{"formula": "BaMnS5Sc2", "sg": "Amm2, no. 38", "case": "Mn monovacancy", "xc": "ML-DD-RSH-CAM", "remark": "further charges may be stable", "acceptor ionization energy (0/-1) [eV]": 0.94}
{"formula": "AsB", "sg": "F-43m, no. 216", "case": "Ge incorporated on the As sublattice", "xc": "ML-r²SCAN with HSE06 band edges", "remark": "further charges may be stable", "acceptor ionization energy (0/-1) [eV]": 0.11}
{"formula": "CdInPSe", "sg": "C2, no. 5", "case": "Mg incorporated on the In sublattice", "xc": "ML-r²SCAN+rVV10 with HSE06 band edges", "remark": "further charges may be stable", "acceptor ionization energy (0/-1) [eV]": 0.04}
{"formula": "H7LiMg2Ru", "sg": "P63/mmc, no. 194", "case": "H monovacancy", "xc": "ML-HSE06", "remark": "further charges may be stable", "acceptor ionization energy (0/-1) [eV]": 3.73}
{"formula": "Be7Sb16Sn8Zn", "sg": "I-4, no. 82", "case": "Si incorporated on the Be sublattice", "xc": "ML-HSE06", "remark": "further charges may be stable", "acceptor ionization energy (0/-1) [eV]": 0.96}
{"formula": "MgSO4", "sg": "Cmcm", "case": "Br on O's site", "xc": "ML-r²SCAN with HSE06 band edges", "remark": "further charges may be stable", "acceptor ionization energy (0/-1) [eV]": 4.34}
{"formula": "Ba3O8V2", "sg": "R-3m, no. 166", "case": "Ba monovacancy", "xc": "ML-r²SCAN with HSE06 band edges", "remark": "further charges may be stable", "acceptor ionization energy (0/-1) [eV]": 0.98}
{"formula": "Sr6CaHf(BO3)6", "sg": "R-3", "case": "Al on Hf's site", "xc": "ML-DD-RSH-CAM", "remark": "further charges may be stable", "acceptor ionization energy (0/-1) [eV]": 2.29}
{"formula": "Ba8N13Nb3Ru", "sg": "Aem2, no. 39", "case": "Te incorporated on the N sublattice", "xc": "ML-r²SCAN with HSE06 band edges", "remark": "further charges may be stable", "acceptor ionization energy (0/-1) [eV]": 1.63}
{"formula": "ordered Cd0.5Zn0.5Te", "sg": "P3m1, no. 156", "case": "Li incorporated on the Cd sublattice", "xc": "ML-HSE06", "remark": "further charges may be stable", "acceptor ionization energy (0/-1) [eV]": 0.07}
{"formula": "Sr7CaCr8O32", "sg": "P1", "case": "K on Cr's site", "xc": "ML-r²SCAN with HSE06 band edges", "remark": "further charges may be stable", "acceptor ionization energy (0/-1) [eV]": 2.44}
{"formula": "ordered In0.25Al0.75N", "sg": "Cm, no. 8", "case": "Mn incorporated on the In sublattice", "xc": "ML-HSE06", "remark": "further charges may be stable", "acceptor ionization energy (0/-1) [eV]": 2.05}